{"formula": "non-crystalline Al0.63Si0.37O0.842N0.562", "xc": "ML-r2SCAN", "remark": "a learned potential made the glass", "form. energy [eV/atom]": -2.23}
{"formula": "non-crystalline 56.5MgO-38.7SiO2-4.7La2O3 (mol%)", "xc": "ML-r2SCAN", "remark": "a learned potential made the glass", "form. energy [eV/atom]": -3.03}
{"formula": "non-crystalline Sb23As17Si60", "xc": "ML-r2SCAN+D3", "remark": "a learned potential made the glass", "form. energy [eV/atom]": -0.14}
{"formula": "amorphous Sb15Ge6S49Te30", "xc": "ML-r2SCAN+D3", "remark": "a learned potential made the glass", "form. energy [eV/atom]": -0.06}
{"formula": "non-crystalline Y0.61Si0.39O1.407N0.192", "xc": "ML-r2SCAN", "remark": "a learned potential made the glass", "form. energy [eV/atom]": -3.23}
{"formula": "non-crystalline Si0.77Nb0.18Y0.05O1.098N0.645", "xc": "ML-r2SCAN", "remark": "a learned potential made the glass", "form. energy [eV/atom]": -2.16}
{"formula": "amorphous Ge29Sb7Si6Se25Te33", "xc": "ML-r2SCAN+D3", "remark": "a learned potential made the glass", "form. energy [eV/atom]": -0.06}
{"formula": "amorphous Si33Ga20Te37Se10", "xc": "ML-r2SCAN+D3", "remark": "a learned potential made the glass", "form. energy [eV/atom]": -0.15}